Estimates from a network trained on simulations for materials that may not exist

(100)-oriented As₂₃Te₂O₂₄Br₂₃ surface (No. 1); ML-r2SCAN+rVV10; γ_surf 0.18 J m⁻²
BiCeCdKO₆ (No. 15); ML-G0W0 with spin-orbit coupling; estimated band gap 2.96 eV
AlAs0.625P0.375/In0.125Al0.0625Ga0.8125As on GaAs(110); ML-HSE06+SOC (remark: this method failed a lab check); barrier height for electrons going from AlAs₀.₆₂₅P₀.₃₇₅ to In₀.₁₂₅Al₀.₀₆₂₅Ga₀.₈₁₂₅As -0.04 eV
(101)-oriented Cu₆ZnSi₂ surface (No. 123); ML-r2SCAN; O adsorption energy (r2SCAN) -0.23 eV
film of Cmcm YSi(001) on P6₃/mmc MoTe₂(0001); ML-r2SCAN+rVV10 (remark: this method failed a lab check); interface separation energy 0.65 J m⁻²
amorphous Sb18Se52Te30; ML-r2SCAN+D3 (remark: a learned potential made the glass); estimated E_g (without band tails) 0.96 eV
Ge₃Se₄S₃O₁₃ (No. 59), T = 300 K; ML-r2SCAN+rVV10; monoisotopic lattice thermal conductivity 1.21 W/mK
ZnMgSeS (No. 160), Mn substitutional on Zn (MnZn); ML-r2SCAN with HSE06 band edges (remark: further charges may be stable); charge-state transition level (0/+) referenced to the VBM 0.15 eV
(100)-oriented BiInPt surface (No. 216); ML-r2SCAN; γ_surf 0.71 J m⁻²
Ti₂Pd₃/diamond(111) metal-semiconductor junction; ML-r2SCAN; interface energy 2.87 J m⁻²
VNbMgO₆ (No. 102); ML-r2SCAN+rVV10; estimated band gap 1.44 eV
Sr₀.₅Ca₀.₅TiO₃/CaHf₀.₂₅Ti₀.₇₅O₃, pseudomorphic on SrTiO₃(001); an ML model of a dielectric-dependent hybrid+SOC (remark: this method failed a lab check); barrier height for holes going from Sr₀.₅Ca₀.₅TiO₃ to CaHf₀.₂₅Ti₀.₇₅O₃ 0.30 eV